A fitted model's guesses for real and hypothetical materials (not simulated directly):

We ran ML-r2SCAN on Y4PdGe8 in Pmm2, No. 25 and found that its highest plasma frequency ωp in any direction is 5.20 eV.
When La3Sc2Ge2 in C2/m is calculated with ML-r2SCAN, the highest plasma frequency ωp in any direction is 1.98 eV.
When La6RuIrIn2 in R-3, No. 148 is calculated with ML-r2SCAN, the highest plasma frequency ωp in any direction is 2.68 eV.
When Nd4Ti2In3N3 in C2/c, No. 15 is calculated with ML-r2SCAN, the highest plasma frequency ωp in any direction is 2.80 eV.
When CaAu2InGa in P4/nmm, No. 129 is calculated with ML-r2SCAN, the highest plasma frequency ωp in any direction is 6.03 eV.
We ran ML-r2SCAN on ScPt3Ga2 in P63/mmc, No. 194 and found that its highest plasma frequency ωp in any direction is 5.16 eV.
When La8Sb2Al in Imm2, No. 44 is calculated with ML-r2SCAN, the highest plasma frequency ωp in any direction is 2.08 eV.
When Sc3NbNi6Pt5Au in I4/mmm is calculated with ML-r2SCAN, the highest plasma frequency ωp in any direction is 3.37 eV.
When Ti2Pd3Sn in P-3m1, No. 164 is calculated with ML-r2SCAN, the highest plasma frequency ωp in any direction is 2.28 eV.
We ran ML-r2SCAN on Mg2ZnGe8 in P4/mmm, No. 123 and found that its highest plasma frequency ωp in any direction is 7.50 eV.
When YCu2GeSi in I4mm, No. 107 is calculated with ML-r2SCAN, the highest plasma frequency ωp in any direction is 5.27 eV.
We ran ML-r2SCAN+rVV10 on La6Sn5S in C2/m, No. 12 and found that its highest plasma frequency ωp in any direction is 2.02 eV.
We ran ML-r2SCAN on MgPdIn2Ga in Cmcm, No. 63 and found that its highest plasma frequency ωp in any direction is 6.15 eV.
When Sr5Ge3Sb5Te3Au5 in C2/m, No. 12 is calculated with ML-r2SCAN+rVV10, the highest plasma frequency ωp in any direction is 3.10 eV.
When Y6CuSb2 in P-62m, No. 189 is calculated with ML-r2SCAN+rVV10, the highest plasma frequency ωp in any direction is 3.28 eV.
When Ba2SrGaO in P4/mmm is calculated with ML-r2SCAN+rVV10, the highest plasma frequency ωp in any direction is 2.33 eV.